Surrogate-model predictions

Within ML-predicted r2SCAN+rVV10, a tetragonal TaNi2(001)/tetragonal Pa(101) stack is found to have a separation work of 4.75 J/m^2.
Within ML-predicted r2SCAN+rVV10, a hexagonal NbSi2(0001)/tetragonal TiAl(001) stack is found to have a separation work of 4.59 J/m^2.
Pm-3m TbHg(100) on P63/mmc YSF(10-10) was studied in ML-predicted r2SCAN+rVV10 (remark: this method failed a lab check: work of separation), where its separation work equals 1.43 J/m^2.
Within ML-predicted r2SCAN+rVV10, a tetragonal Ta2Ni(211)/hexagonal NbAu2(10-11) stack is found to have a separation work of 4.14 J/m^2.
a tetragonal SrGa4(101)/rhombohedral As(0001) stack was studied in ML-predicted r2SCAN+rVV10, where its separation work equals 0.75 J/m^2.
Within ML-predicted r2SCAN+rVV10, P63/mmc La(0001) on Fddd TiSi2(010) is found to have a separation work of 2.69 J/m^2.
Within ML-predicted r2SCAN+rVV10, R-3m Bi2Te3(0001) on P-3m1 ZrS2(0001) is found to have a separation work of 0.26 J/m^2.
a cubic TbMg(110)/cubic Bi2Sn2O7(110) stack was studied in ML-predicted r2SCAN+rVV10 (remark: this method failed a lab check: work of separation), where its separation work equals 3.57 J/m^2.
a hexagonal Tc(0001)/tetragonal ZnGeAs2(110) stack was studied in ML-predicted r2SCAN+rVV10 (remark: this method failed a lab check: work of separation), where its separation work equals 2.59 J/m^2.
an orthorhombic Sr3GeO(100)/cubic PbS(110) stack was studied in ML-predicted r2SCAN+rVV10, where its separation work equals 1.17 J/m^2.
a cubic Co2MnSi(110)/orthorhombic Hf3AlN(001) stack was studied in ML-predicted r2SCAN+rVV10, where its separation work equals 3.63 J/m^2.
a monoclinic TaSb2(001)/tetragonal Zr3GeO8(001) stack was studied in ML-predicted r2SCAN+rVV10 (remark: this method failed a lab check: work of separation), where its separation work equals 1.89 J/m^2.
Within ML-predicted r2SCAN+rVV10, a hexagonal YSi2(10-11)/orthorhombic Fe3Al2Si4(001) stack is found to have a separation work of 2.65 J/m^2.
a tetragonal In(101)/trigonal AlPO4(0001) stack was studied in ML-predicted r2SCAN+rVV10 (remark: this method failed a lab check: work of separation), where its separation work equals 0.95 J/m^2.
a tetragonal Mo2N(001)/cubic Cu3TaTe4(100) stack was studied in ML-predicted r2SCAN+rVV10 (remark: this method failed a lab check: work of separation), where its separation work equals 1.42 J/m^2.
a tetragonal Cu2CdGeSe4(001)/orthorhombic PtGeSe(010) stack was studied in ML-predicted r2SCAN+rVV10, where its separation work equals 0.67 J/m^2.
a cubic YH2(111)/tetragonal MgGeP2(110) stack was studied in ML-predicted r2SCAN+rVV10 (remark: this method failed a lab check: work of separation), where its separation work equals 1.67 J/m^2.
Within ML-predicted r2SCAN+rVV10, a cubic SiGe(110)/rhombohedral Ba3V2O8(01-12) stack is found to have a separation work of 0.94 J/m^2.
a hexagonal MnAs(10-10)/orthorhombic SrH2(100) stack was studied in ML-predicted r2SCAN+rVV10 (remark: this method failed a lab check: work of separation), where its separation work equals 1.01 J/m^2.
a cubic YNi2(100)/orthorhombic Si2N2O(110) stack was studied in ML-predicted r2SCAN+rVV10 (remark: this method failed a lab check: work of separation), where its separation work equals 3.69 J/m^2.
Within ML-predicted r2SCAN+rVV10, an orthorhombic Ba3GeO(010)/cubic LiCl(100) stack is found to have a separation work of 0.54 J/m^2.
Within ML-predicted r2SCAN+rVV10, a tetragonal ZrH2(101)/orthorhombic CrB(010) stack is found to have a separation work of 3.95 J/m^2.
Within ML-predicted r2SCAN+rVV10, an orthorhombic Pd3B(001)/tetragonal MnPd(001) stack is found to have a separation work of 3.37 J/m^2.
Within ML-predicted r2SCAN+rVV10, a cubic CrN(100)/orthorhombic OsP2(101) stack is found to have a separation work of 1.88 J/m^2.